Estimates for ideal, clean interfaces

crystal  theory  remark  interfacial work of separation [J/m^2]
orthorhombic Ag3Sn (100) deposited on cubic YP (100)  ML-r2SCAN+rVV10  -  1.08
Ga(010) on Si-ended Ti3SiC2(0001) (312 MAX structure)  ML-r2SCAN+rVV10  this method has passed no lab check, and failed one on pairs that react  2.12
tetragonal RbAgO (110) deposited on trigonal MgI2 (0001)  ML-r2SCAN+rVV10  -  0.24
cubic LaPb3 (100) deposited on orthorhombic CaTi2O4 (001)  ML-r2SCAN+rVV10  -  1.2
hexagonal K3Sb (0001) deposited on hexagonal Sc2O2S (0001)  ML-r2SCAN+rVV10  -  0.36
Fm-3m K2SnCl6(100) on P4/nmm NaMgAs(001)  ML-r2SCAN+rVV10  -  0.28
tetragonal CoPt (100) deposited on hexagonal NiSb (10-11)  ML-r2SCAN+rVV10  -  3.66
Pm-3m ScAl3(100) on I4/m Ga2Te5(121)  ML-r2SCAN+rVV10  this method failed a lab check: work of separation  1.48
hexagonal Ho (10-11) deposited on hexagonal SrAg5 (10-10)  ML-r2SCAN+rVV10  -  2.44
cubic PtAl (110) deposited on cubic PrH2 (110)  ML-r2SCAN+rVV10  -  2.37
Fe2P-type Pd2Si (0001) deposited on hexagonal Ru (10-10)  ML-r2SCAN+rVV10  -  4.11
rhombohedral LiPb (11-20) deposited on 1:2 ordered perovskite Ba3MgNb2O9 (11-20)  ML-r2SCAN+rVV10  this method failed a lab check: work of separation  0.85